Formula & Theory & Remark & Energy of formation per atom [eV atom⁻¹] \\
\hline
GeSiAsTeSe glass (atomic ratio Ge:Si:As:Te:Se = 16:9:33:37:5) & ML-r2SCAN+D3 & a learned potential made the glass & 0.06 \\
Si23.9Al8Ti2.8O65.3 glass & ML-r2SCAN & a learned potential made the glass & -2.96 \\
SbTeSe glass (atomic ratio Sb:Te:Se = 13:14:73) & ML-r2SCAN+D3 & a learned potential made the glass & 0.02 \\
amorphous Si90Al10 oxynitride with 26% N & ML-r2SCAN & a learned potential made the glass & -2.35 \\
amorphous Ge35Sb17S48 & ML-r2SCAN+D3 & a learned potential made the glass & -0.14 \\
Si–Ti–O–N glass (30.3 at.% Si, 7.1 at.% Ti, 38.2 at.% O and 24.4 at.% N) & ML-r2SCAN & a learned potential made the glass & -2.13 \\
GeTeSe glass (atomic ratio Ge:Te:Se = 29:48:23) & ML-r2SCAN+D3 & a learned potential made the glass & -0.01 \\
amorphous Si85Ti9Y6 oxynitride with 39% N & ML-r2SCAN & a learned potential made the glass & -2.17 \\